crystal & symmetry & case & functional & remark & result \\
\hline
YNiIn5 & P4/mmm & - & ML-r²SCAN & - & plasma energy ħω_p 5.35 eV \\
a-ZrO₂ with an Ir₃Mg overlayer, with 4.5 O/nm² at the interface & - & - & ML-r²SCAN & a learned potential made the glass & ideal work of separation with unrelaxed surfaces 3.57 J/m^2 \\
amorphous arsenic-selenium-sulfur (36 at.% As, 54 at.% Se and 10 at.% S) & - & - & ML-r2SCAN with HSE06's shift & a learned potential made the glass; this method failed a lab check & estimated Tauc gap energy ET 1.61 eV \\
V₃Co₄Ga & P4/mmm & neutral cobalt vacancy defect (Va_Co), cobalt-rich environment & ML-r²SCAN & - & E_f 1.65 eV \\
TiIr on Cd2SeTe(001) & - & - & ML-r2SCAN with HSE06 band edges & this method failed a lab check & electron injection barrier 0.03 eV \\
Ga2GeS & Pa-3 & - & ML-r2SCAN+rVV10 & - & estimated bandgap 1.16 eV \\
amorphous silicon-arsenic-selenium (23 at.% Si, 25 at.% As and 52 at.% Se) & - & - & ML-r2SCAN+D3 & a learned potential made the glass & ΔE_form -0.22 eV per atom \\
BaPdAs (101̄2) & P6₃/mmc & - & an ML model of the study of adsorption in HSE06 (starting from r2SCAN's structures) & - & adsorption energy E_ads of S at the HSE06 level -1.28 eV \\
Mg₄Ti₃O₁₀ & C2 & - & ML-HSE06 & - & total (electronic + ionic) dielectric constant 21.4 \\
Th₂Al (111) & I4/mcm & - & ML-r²SCAN & - & chlorine adsorption energy calculated with the r²SCAN functional -2.72 eV \\
Zr₆In₅Ga & Immm & - & ML-r²SCAN & - & shear elastic modulus 56 GPa \\
amorphous silicon-tellurium-selenium (39 at.% Si, 48 at.% Te and 13 at.% Se) & - & - & ML-r2SCAN+rVV10 & a learned potential made the glass & per-atom formation energy -0.04 eV per atom \\
GdSi on 3C-SiC(110) & - & - & ML-r²SCAN & - & interface energy E_int 2.12 J/m^2 \\
Ca3Gd2B10O23 & C2 & - & ML-r²SCAN & - & effective hole mass 9.1 m0 \\
MoNi3 on GaN(000-1) & - & - & ML-r2SCAN with HSE06 band edges & this method failed a lab check & electron injection barrier 1.37 eV \\
In₃Al₂Y & Cmmm & - & ML-r²SCAN & - & ΔHf -0.24 eV per atom \\
CoTa₂N₃ & C2/m & - & ML-r²SCAN & - & bulk elastic modulus 287 GPa \\
FeWTe₂ & P3m1 & - & ML-r2SCAN, quasi-harmonic to first order & - & mean linear thermal expansion coefficient at room temperature from r2SCAN 10.9 ×10⁻⁶ K⁻¹ \\
PdCoO₂ in contact with H-terminated diamond (110) & - & - & ML-r2SCAN with HSE06 band edges & this method failed a lab check & electron injection barrier 4.90 eV \\
amorphous gallium-germanium-silicon-tellurium (11 at.% Ga, 30 at.% Ge, 10 at.% Si and 49 at.% Te) & - & - & ML-r2SCAN+D3 & a learned potential made the glass & estimated energy gap excluding band tails 1.13 eV \\
CdS/InAs0.625P0.375 on AlAs(001) & - & - & ML-HSE06 + spin-orbit coupling & this method failed a lab check & VBM of the first layer relative to the second layer -1.42 eV \\
KSi2P3 & C2/c & Al on Si's site & an ML model of the study of a defect (r2SCAN, against HSE06's band edges) & further charges may be stable & defect formation energy for a midgap Fermi level, minimized over the allowed atomic chemical potentials 0.56 eV \\
KTa0.5Nb0.5O3/NaSbO3 on Sr0.5Pb0.5SnO3(001) & - & - & an ML model of a dielectric-dependent hybrid + spin-orbit coupling & this method failed a lab check & CBM of the second layer relative to the first layer -1.03 eV \\
brownmillerite Sr₂ScGaO₅ & - & antisite scandium on the gallium sublattice (Sc_Ga), defect formation energy minimized over growth conditions & ML-r2SCAN with HSE06 band edges & further charges may be stable & defect formation energy with EF halfway between the VBM and CBM 0.32 eV \\